Estimated by a model fitted to DFT

Within ML-estimated r2SCAN+rVV10, a film of Ru(10-10) on NdPt2(100) is found to have a work of separation W_sep of 3.97 J/m².